monoclinic Na4MoO5 (Pm), absolute temperature 300 K
functional: ML-r2SCAN+U
four-phonon percentage of the total scattering rate of heat-carrying phonons: 12.9

orthorhombic TaPd3 (Pmmn)
functional: ML-r²SCAN
minimum unscreened plasma energy over polarizations: 3.05 eV